Formula & Symmetry & Theory & sum of infrared (IR) band intensities [km/mol] \\
\hline
K3InCl6 & P-31c & ML-r2SCAN+rVV10 and r2SCAN & 1182 \\
ZrVO$_4$ & C2/m, No. 12 & ML-r2SCAN+U and HSE06 & 8597 \\
VGa2BiF13 & Amm2 & ML-r2SCAN+U and HSE06 & 6422 \\
SrCuScTe$_2$S & Cmcm, No. 63 & ML-r2SCAN+rVV10 and r2SCAN & 2336 \\